Values estimated by a neural network for known or invented materials (not first-principles results).

We ran ML-r²SCAN with HSE06 band edges on Li incorporated on the Sr sublattice (Li(Sr)) in Sr4Hf3SnO12 (P-1) (Δμ at the growth limit of lowest defect ΔH_f) (remark: further charges may be stable) and found that its formation energy at the VBM for charge state 0 is 2.29 eV.
When Te incorporated on the O sublattice (Te(O)) in Sr2MgGe2O7 (P-42_1m) (Δμ at the growth limit of lowest defect ΔH_f) is calculated with ML-r²SCAN with HSE06 band edges (remark: further charges may be stable), the formation energy at the VBM for charge state 0 is 1.90 eV.
When Ni on S's site in Na2S (Fm-3m) (in the growth that favours it most) is calculated with ML-r²SCAN with HSE06 band edges (remark: further charges may be stable), the formation energy at the VBM for charge state 0 is 2.07 eV.
When Br incorporated on the Se sublattice (Br(Se)) in BiRhSe (P2_13) (Δμ at the growth limit of lowest defect ΔH_f) is calculated with ML-r²SCAN with HSE06 band edges (remark: further charges may be stable), the formation energy at the VBM for charge state 0 is 0.97 eV.
When a H interstitial defect (H(i)) in chalcopyrite BeGeP2 (Δμ at the growth limit of lowest defect ΔH_f) is calculated with ML-r²SCAN with HSE06 band edges (remark: further charges may be stable), the formation energy at the VBM for charge state 0 is 2.53 eV.
When the S vacancy (V(S)) in Cu2Hg3SiS6 (P2_12_12_1) (Δμ at the growth limit of lowest defect ΔH_f) is calculated with ML-r²SCAN+rVV10 with HSE06 band edges (remark: further charges may be stable), the formation energy at the VBM for charge state 0 is 0.93 eV.
We ran ML-r²SCAN with HSE06 band edges on Cl on O's site in ZrTiO4 (Fdd2) (in the growth that favours it most) (remark: further charges may be stable) and found that its formation energy at the VBM for charge state 0 is 2.40 eV.
We ran ML-r²SCAN+rVV10 with HSE06 band edges on Tc on the H site (Tc(H)) in TcC4H6S4 (C2/m) (Δμ at the growth limit of lowest defect ΔH_f) (remark: further charges may be stable) and found that its formation energy at the VBM for charge state 0 is 3.30 eV.